Calculated results with some random noise added

germanium, In on Ge's site next to Sb on Ge's site by approximate HSE06 → binding energy (positive if they attract) (between neutral defects) 1.58 eV
SiO2 (P3221), vacancy-mediated S diffusion, α-quartz, on O's site, paired with a vacancy of O, charge 0 by approximate r2SCAN (remark: At the highest saddle the closed shell isn't the lowest electronic state) → rate-limiting migration barrier (along [0 0 1]) 5.4 eV
cubic BN, Mg on B's site next to a vacancy of B by approximate HSE06 (remark: Mg_B–v_B can rearrange into a lower defect) → -1/-2 charge-state transition energy above the VBM 2.31 eV
SiGe (F-43m), migration of interstitial argon, ordered zinc-blende, charge 0 by approximate r2SCAN → activation energy for migration (in all three dimensions) 1.4 eV
beta-Ga2O3 (C2/m), S replacing an O atom paired with a Ga atom at an interstitial site by approximate HSE06 → binding energy of the pair in charge state +1 0.42 eV
wurtzite AlN (P63mc), first-neighbour pair formed by a single Hf atom replacing Al and Ge occupying one Al site by approximate HSE06 → -1/-2 ionization level above the VBM 5.04 eV
anatase TiO2 (I41/amd), Mg-on-Ti substitution and the Y_Ti substitutional defect side by side by approximate HSE06 (remark: the host may rearrange around Mg_Ti–Y_Ti(+1); a lower state of Mg_Ti–Y_Ti(+1) may be missing; the host may rearrange around Y_Ti(+1)) → energy lowering upon pairing, Mg_Ti(0) + Y_Ti(+1) → Mg_Ti–Y_Ti(+1) 0.91 eV
2H-WSe2 (P63/mmc), nearest-neighbor pair of a vacancy on the Se site and Nb substituting for W by approximate HSE06 → binding energy with the Fermi level at the valence band's top -0.15 eV
4H-SiC, complex of Ga in place of one Si atom and Sc on the Si site by approximate HSE06 → binding energy (attraction positive) for Ga_Si(-1) + Sc_Si(0) → Ga_Si–Sc_Si(-1) 0.46 eV
wurtzite GaN, In_Ga substitution paired with a F_i interstitial by approximate HSE06 (remark: In_Ga–F_i(+1) is lower with its parts further apart; In_Ga–F_i can rearrange into a lower defect; the host may rearrange around In_Ga–F_i(+1)) → transition level below conduction band (+1/-1) 3.06 eV
ferroelectric orthorhombic HfO2, complex of a La_Hf substitution and a hydrogen interstitial by approximate HSE06 → stabilization energy of the pair in La_Hf(0) + H_i(+1) → La_Hf–H_i(+1) 0.22 eV
bixbyite Y2O3, Si-on-Y substitution in the first coordination shell of the Si_Y substitutional defect by approximate HSE06 (remark: the host may rearrange around Si_Y–Si_Y(0); the host may rearrange around Si_Y–Si_Y(-2)) → depth of the 0/-2 level below the CBM 0.97 eV
α-Al2O3, Cl on O's site next to a vacancy of Al by approximate HSE06 (remark: Cl_O–v_Al can rearrange into a lower defect; v_Al can rearrange into a lower defect) → binding energy, neutral complex from neutral partners 9.47 eV
MgO (Fm-3m), nearest-neighbour configuration of Ti substituting for Mg and interstitial H by approximate HSE06 → +2/+1 thermodynamic level (from VBM) 3.54 eV
wurtzite ZnO, Ag_Zn-V_O complex by approximate HSE06 → complex binding energy, Ag_Zn(0) + v_O(+2) → Ag_Zn–v_O(+2) 1.45 eV
garnet Y3Al5O12, diffusing Pd interstitials carrying total charge +2 by approximate r2SCAN → migration enthalpy (in all three dimensions) 1.13 eV
2H-MoS2 (P63/mmc), Ta_Mo-V_S complex by approximate HSE06 (remark: at or just beyond a band edge in HSE06) → thermodynamic 0/-1 level above the valence band 0.1 eV
Hf0.5Zr0.5O2 in hafnia's polar orthorhombic form, with Hf and Zr in alternate (001) planes, complex of a F_O substitution and Mg in place of one Hf atom by approximate HSE06 (remark: the host may rearrange around F_O–Mg_Hf(+1); the host may rearrange around Mg_Hf(0)) → binding energy (positive if they attract) (F_O(+1) + Mg_Hf(0) → F_O–Mg_Hf(+1)) 1.57 eV
CdTe (F-43m), Al migration by the vacancy mechanism, zinc-blende, on Cd's site, paired with a vacancy of Cd, charge -1 by approximate HSE06 → diffusion barrier (in all three dimensions) 1.93 eV
monoclinic ZrO2, silicon on the zirconium site beside aluminum in place of one zirconium atom by approximate HSE06 (remark: the host may rearrange around Al_Zr–Si_Zr(+1); the host may rearrange around Al_Zr–Si_Zr(+2)) → ε(+2/+1) − E_V 0.3 eV
InGaZnO4 (P2/m), 1NN complex of interstitial O with Ga substituting for Zn, an ordered alloy by approximate HSE06 → transition level above valence band (+1/-1) 1.53 eV
W, diffusing C interstitials, bcc by approximate r2SCAN → long-range migration barrier (in all three dimensions) 1.62 eV
HfSiO4 (I41/amd), nearest-neighbour configuration of one Ti atom in place of a host Hf atom and substitutional Al on the Si site by approximate HSE06 → ε(+2/+1) measured down from the conduction band edge 7.33 eV
zinc-blende AlAs, diffusing Si interstitials in the +2 charge state by approximate HSE06 (remark: At the highest saddle the closed shell isn't the lowest electronic state) → kinetic barrier to long-range diffusion (in all three dimensions) 1.24 eV